These calculated values have been blurred a little, so none is exact

| crystal | space group | case | functional | remark | result |
|---|---|---|---|---|---|
| 4H-SiC | P63mc | Mg on Si's site next to O on C's site | approximate HSE06 | - | Eb for EF at the VBM (energy cost of separating the pair) 1.82 eV |
| monoclinic zirconia | - | Ca_Zr–Hᵢ | approximate HSE06 | the host may rearrange around Ca_Zr–H_i(+1) | (−/+) charge transition level above the VBM 0.78 eV |